tetragonal Ge3SiTe4 (#140) / ML-r²SCAN+rVV10 / estimated band gap 0.00 eV
monoclinic Cs2K3PuO6 (#12) / ML-r²SCAN / hole mass 5.5 m_e
SrZr0.5Sn0.5O3/LaAl0.75In0.25O3 heterojunction grown on LaScO3(001) / an ML model of a dielectric-dependent hybrid + spin-orbit coupling (remark: this method failed a lab check) / hole barrier from the first layer into the second -0.65 eV
LaH glass (atomic ratio La:H = 49:51, density 1.901 g/cm³) / ML-r²SCAN (remark: a learned potential made the glass) / static dielectric constant 15.7
BaGeSiSe glass (atomic ratio Ba:Ge:Si:Se = 21:7:17:55) / ML-r²SCAN with HSE06's shift (remark: a learned potential made the glass; this method failed a lab check) / estimated Tauc gap 2.46 eV
β-Al1.25In0.25Ga0.5O3/β-Al0.75In0.25GaO3 heterojunction grown on β-Al0.75In0.5Ga0.75O3(001) / an ML model of a dielectric-dependent hybrid + spin-orbit coupling (remark: this method failed a lab check) / electron barrier from the first layer into the second -0.21 eV
Ba2SbBr (R3c) / ML-r²SCAN+rVV10 / mean lattice thermal conductivity with one isotope of each element at 300 K by the Boltzmann equation in r2SCAN 1.10 W/(m K)
monoclinic Sr8ZrTe4Se6 (#11) / ML-HSE / estimated band gap 1.49 eV
trigonal KNiAg3Pt4S7 (#152) / ML-r²SCAN+rVV10 / mean lattice thermal conductivity with one isotope of each element at 300 K by the Boltzmann equation in r2SCAN 1.06 W/(m K)
amorphous Ta66Sr34 oxynitride with 13% N / ML-r²SCAN+rVV10 (remark: a learned potential made the glass) / density 6.99 g/cm³
monoclinic C4H8Cl4NOP (#14) / ML-r²SCAN+rVV10 / bulk modulus 11.1 GPa
Si–Nb–Zr–O glass (21.8 at.% Si, 7.4 at.% Nb, 2.9 at.% Zr and 67.9 at.% O) / ML-r²SCAN with HSE06's shift (remark: a learned potential made the glass; this method failed a lab check) / estimated Tauc gap 4.85 eV
tetragonal PdSF6 (#129) / ML-r²SCAN / formation energy -1.58 eV per atom
YGeAs glass (atomic ratio Y:Ge:As = 46:14:40) / ML-r²SCAN+rVV10 (remark: a learned potential made the glass) / Young's modulus 68 GPa
tetragonal Pd7GeP2 (#139) / ML-r²SCAN / bulk modulus 171 GPa
Si–Mg–B–O–N glass (22 at.% Si, 17.8 at.% Mg, 1.7 at.% B, 46.8 at.% O and 11.7 at.% N) / ML-r²SCAN+rVV10 (remark: a learned potential made the glass) / density 2.77 g/cm³